According to ML-r2SCAN shifted to the HSE06 gap + SOC, CsKAl2Cl8 [R-3] has a direct absorption onset at α = 10 μm⁻¹ of 7.56 eV.
According to ML-r2SCAN+rVV10, Fm-3m BaF2(110) on P63/mmc BN(0001) has an interfacial dipole energy of 0.01 eV.
At the ML-r2SCAN meta-GGA level, the (101) YBiHf2O7 surface [Cc] shows a direction-averaged surface stress (tensile positive) of 1.02 N/m.
At the ML-r2SCAN+rVV10 level, TiIn2CuAu2Se7 [P3m1] shows a DOS at the Fermi level of 0.316 per eV per atom.
At the ML-r2SCAN meta-GGA level, YAs7Ti6O24 [P1] shows a ∂E_g/∂p of 3 meV/GPa.
At the ML-r2SCAN meta-GGA level, Cs4TeI2 [Cmmm] shows a polaronic binding energy of a conduction electron of 42 meV.
According to ML-r2SCAN+rVV10 with HSE06 band edges, F on the Se site in Sm(HSeO3)(SeO3)·2H2O [P212121] (in the growth that favours it most) (remark: further charges may be stable) has a formation energy at the VBM for charge state -1 of 5.68 eV.
According to ML-r2SCAN meta-GGA, KMg2Au3 [Cmcm] has a spectral reflectance R(λ) at 450 nm of 63.4 %.
According to ML-r2SCAN meta-GGA, ScCa2Rh3 [P-3m1] has a lightness (L*) of 76.8.
According to ML-r2SCAN meta-GGA, CuSc5S8 [F-43m] has a C12 of 66 GPa.
According to ML-r2SCAN meta-GGA, Sr2Lu6MgW10O42 [P21] has an estimated lowest direct bandgap of 4.21 eV.
According to ML-r2SCAN+rVV10, Rb2SnCl4F2 [C2/m] has an E(VB) − E(VB−1) of 0.112 eV.
According to ML-r2SCAN meta-GGA, IrRuBr2O7 [Pmmm] has an electron spin polarisation at ε_F of -3 %.
At the ML-r2SCAN+U+rVV10 and HSE06 level, Ge2WBr8 [P-1] shows a maximum polar LO phonon wavenumber of 258 1/cm.
According to ML-r2SCAN meta-GGA, PaV2Co3Si2Ge4 [P4mm] has a DOS at the Fermi level of 0.466 per eV per atom.
According to ML-r2SCAN meta-GGA, BaSr4Ag2Sn2S8 [C2/m] has a ΔE_f with SOC of -1.57 eV per atom.
At the ML-r2SCAN+rVV10 level, RbAuUSe2S [C2/m] (at 300 K) shows a lattice thermal conductivity at a grain size of 100 nm of 0.89 W/(m K).
At the ML-r2SCAN meta-GGA level, Hf6MnFe5 [Immm] shows a visible transmittance T_vis at a film thickness of 10 nm of 16.2 %.
According to ML-r2SCAN meta-GGA, LiBa2GaSe4 [I-42m] (at 300 K) has a frequency at 50% cumulative lattice thermal conductivity of 38.9 1/cm.
According to ML-r2SCAN shifted to the HSE06 gap, Bi3GaSe6 [Cmc21] has an index of refraction at 589 nm of 4.89.
At the ML-r2SCAN+rVV10 level, K2CN2 [Immm] shows a cohesive energy per atom of 4.40 eV per atom.
At the ML-r2SCAN+rVV10 level, C11H10N4O3Se2 [P-1] shows an E(VB) − E(VB−1) of 0.055 eV.
At the ML-r2SCAN+rVV10 with HSE06 band edges level, Cl on S's site in Cd3Se2S [Cc] (in the growth that favours it most) (remark: further charges may be stable) shows a formation energy at the VBM for charge state 0 of 0.70 eV.
At the ML-r2SCAN meta-GGA level, K2(H3AsO4)(SeO4) [Pc] shows a valence band DOS mass of 17.9 m0.